This document contains no calculations or measurements, only machine-learned estimates of what each named method would give. Some random noise has been added.

Going by ML-predicted HSE06, the total binding energy (energy released on assembling the neutral cluster from isolated neutral defects) for the Se2MgV complex in germanium should be 5.94 eV.
For the pair binding energy for substitutional W on the Ge site next to Ag occupying one Ge site in germanium (remark: all defects neutral), the ML-predicted HSE06 value is about 0.5 eV.
Next is the 1NN complex of Se occupying one Si site with Ta on the Si sublattice in silicon, where ML-predicted HSE06 puts the neutral complex binding energy at 1.39 eV.
We report the ML-predicted HSE06 stepwise interstitial binding energy for the defect in Ge made by adding Ni at an interstitial site to a cluster of three Bi substituted next to a vacancy (remark: all defects neutral) as 1.21 eV.
Entry for Si (Fd-3m) containing Ru at an interstitial site attached to the vacancy-centred Sn4V cluster (remark: all defects neutral): ML-predicted HSE06 incremental interstitial binding energy = 2.0 eV.
For a pair of adjacent defects in Ge comprising a single Zr interstitial and Ta occupying one Ge site (remark: all defects neutral), ML-predicted HSE06 gives the binding energy as about 1.8 eV.
With the ML-predicted HSE06 functional, the incremental binding energy (separate cluster and interstitial minus the combined complex, all neutral) for the complex formed when the Au_i defect joins the Zn2V cluster in germanium works out to 4.1 eV.
We consider the 1NN complex of the Hf_i defect with the Ru interstitial in germanium, for which the ML-predicted HSE06 pair binding energy (energy of the isolated neutral defects minus that of the neutral pair) is 2.0 eV.
In this work, the pair binding energy (neutral charge states, negative if unbound) for the nearest-neighbour pair of interstitial Pd and a single Ga atom replacing Si in SiGe, ordered as zinc blende (the real alloy is random) at the ML-predicted HSE06 level is about 1.40 eV.
